Estimates, from a fitted model

For each compound: ML-estimated band gap [eV]; ML-estimated static dielectric constant; ML-estimated linear thermal expansion coefficient [10⁻⁶ K⁻¹]; ML-estimated melting point [K]; ML-estimated Debye temperature Θ_D [K]
Sr3Mo0.04Cr0.96N3H0.22, 0.67 17 16.3 1507 325
Sr2GeS2Se2, 2.65 11 14.5 1357 234
Si0.5Ge0.5As2, 1.04 15 13.1 975 269
Li0.08Ge0.92O2, 4.97 8 6.6 1383 460
InBi2Se4Cl (space group C2/m, monoclinic), 1.11 51 17.0 1012 176
PRuSe, 1.10 24 7.7 1605 495
Rb3K4B7O14 (space group P3121, trigonal), 5.81 5.6 22.8 1130 310
Zn0.89Ga0.11O, 3.35 8 4.8 1972 432